Estimates for ideal, clean interfaces

crystal	theory	work of separation W_sep [J/m2]
Cr(110) with a Ca(100) overlayer	surrogate r2SCAN+rVV10	2.1